Surrogate-model predictions

1. LaSF(001) [P4/nmm] covered by LaZn5(10-10) [P6/mmm]: surrogate r2SCAN+rVV10 (remark: this method failed a lab check: work of separation) work of separation 1.18 J/m2
2. RbSmS2(11-20) [R-3m] covered by NiAl(110) [Pm-3m]: surrogate r2SCAN+rVV10 (remark: this method failed a lab check: work of separation) work of separation 0.98 J/m2
3. Pd7Se2(10-1) [P2_1/c] covered by FePt(100) [P4/mmm]: surrogate r2SCAN+rVV10 work of separation 3.44 J/m2
4. AlF3(10-14) [R-3c] covered by Nb3Si2(110) [P4/mbm]: surrogate r2SCAN+rVV10 (remark: this method failed a lab check: work of separation) work of separation 1.52 J/m2
5. SrPd5(10-10) [P6/mmm] covered by Pd7Se2(001) [P2_1/c]: surrogate r2SCAN+rVV10 work of separation 2.71 J/m2
6. Ir(110) [Fm-3m] covered by ScPt(110) [Pm-3m]: surrogate r2SCAN+rVV10 work of separation 4.6 J/m2
7. MgV2O6(10-1) [C2/m] covered by Pd3Sn(100) [Pm-3m]: surrogate r2SCAN+rVV10 (remark: this method failed a lab check: work of separation) work of separation 1.04 J/m2
8. La(001) deposited on tetragonal zirconia-structured HfO2(101): surrogate r2SCAN+rVV10 (remark: this method failed a lab check: a work of adhesion's change between two substrates) work of separation 1.4 J/m2
9. Pmn21 AgCd2GaS4(100) on P21/c ZrO2(11-1): surrogate r2SCAN+rVV10 work of separation 0.71 J/m2
10. Fm-3m La(100) on P-421m AgYTe2(001): surrogate r2SCAN+rVV10 (remark: this method failed a lab check: work of separation) work of separation 1.33 J/m2
11. Cr2AlC(0001) [P6_3/mmc] covered by YH2(111) [Fm-3m]: surrogate r2SCAN+rVV10 work of separation 2.61 J/m2
12. SrCO3(001) [Pnma] covered by CuAl2(101) [I4/mcm]: surrogate r2SCAN+rVV10 (remark: this method failed a lab check: work of separation) work of separation 0.42 J/m2